Na2LaScTe4 (space group P2/m) was studied in ML-r²SCAN + spin-orbit coupling, where its r2SCAN band gap with spin-orbit coupling equals 1.07 eV.
Within ML-r²SCAN with HSE06 band edges, a N-site vacancy in orthorhombic CaGeN₂ (space group Pna2₁) (remark: further charges may be stable) is found to have an acceptor level (-1/0) below Ec of 1.25 eV.
rhombohedral Ba₃YRhO₆ (space group R-3c) was studied in ML-r2SCAN meta-GGA, where its ZPE equals 50.1 meV/atom.
Within ML-r2SCAN meta-GGA, rhombohedral Li₂In₁₁O₁₇ (space group R-3m) is found to have a plasmonic figure of merit −ε′/ε″ at 633 nm of 0.03.
Within ML-r²SCAN shifted to the HSE06 gap, tetragonal MgHgZn₂S₄ (space group I-42m) is found to have a predicted onset energy in excess of the band gap Eg of 0.039 eV.
Within ML-r2SCAN meta-GGA, LuScAl2O6 (space group P21/c) (at 300 K) is found to have a lattice thermal conductivity including grain-boundary scattering (100 nm grains) of 4.06 W m-1 K-1.
Within ML-r2SCAN meta-GGA, orthorhombic Sn₂MnGeS₄ (space group Pmn2₁) (at T = 300 K) is found to have a median vg (heat carriers) of 1.64 km/s.
Within ML-r²SCAN+rVV10, cubic KBa₁₂Ir₄ (space group Im-3) is found to have a cell volume per atom of 46.8 Å³ per atom.